Surrogate-model predictions

cubic YbHg(111) on top of hexagonal Ru2B3(10-11)
functional: ML-estimated r2SCAN+rVV10
work of separation per unit area: 2.57 J m-2

Pm-3m SrMg(110) on P63/mmc Hf2S(0001)
functional: ML-estimated r2SCAN+rVV10
work of separation per unit area: 2.39 J m-2

tetragonal Ti4O5(100) on top of orthorhombic CaCl2(100)
functional: ML-estimated r2SCAN+rVV10
remark: this method failed a lab check: work of separation
work of separation per unit area: 1.07 J m-2

SnSe(100) [Pnma] on top of tetragonal ZnF2(101)
functional: ML-estimated r2SCAN+rVV10
work of separation per unit area: 0.4 J m-2

monoclinic CuAl(001) on top of cubic RuAl(100)
functional: ML-estimated r2SCAN+rVV10
work of separation per unit area: 5.12 J m-2

orthorhombic InGaN2(100) [wurtzite (11-20)] on top of orthorhombic CaZrO3(010)
functional: ML-estimated r2SCAN+rVV10
work of separation per unit area: 2.55 J m-2

I4/mcm Mo5Ge3(110) on P63/mmc Re(0001)
functional: ML-estimated r2SCAN+rVV10
work of separation per unit area: 4.93 J m-2

Pm-3m SrTiO3(110) on Pmc21 ScAlN2(010) [wurtzite (10-10)]
functional: ML-estimated r2SCAN+rVV10
work of separation per unit area: 1.66 J m-2

cubic SiGe(110) on top of perovskite YScO3(001)
functional: ML-estimated r2SCAN+rVV10
work of separation per unit area: 1.95 J m-2

B2 PrMg(110) on top of rhombohedral BaTiO3(11-20)
functional: ML-estimated r2SCAN+rVV10
remark: this method failed a lab check: work of separation
work of separation per unit area: 2.19 J m-2

monoclinic As2Te3(100) on top of PbFCl-type LaSF(001)
functional: ML-estimated r2SCAN+rVV10
work of separation per unit area: 0.32 J m-2

cubic RhSi(110) on top of cubic RbBr(100)
functional: ML-estimated r2SCAN+rVV10
remark: this method failed a lab check: work of separation
work of separation per unit area: 0.31 J m-2

L10 NbIr(100) on top of perovskite LaRhO3(001)
functional: ML-estimated r2SCAN+rVV10
remark: this method failed a lab check: work of separation
work of separation per unit area: 4.48 J m-2

monoclinic TaTe2(20-1) on top of trigonal AgScSe2(10-10)
functional: ML-estimated r2SCAN+rVV10
remark: this method failed a lab check: work of separation
work of separation per unit area: 0.34 J m-2

tetragonal NbTe4(100) on top of hexagonal CdSe(10-10)
functional: ML-estimated r2SCAN+rVV10
remark: this method failed a lab check: work of separation
work of separation per unit area: 0.35 J m-2

Pca21 HfO2(100) on Fm-3m RbCl(100)
functional: ML-estimated r2SCAN+rVV10
work of separation per unit area: 0.47 J m-2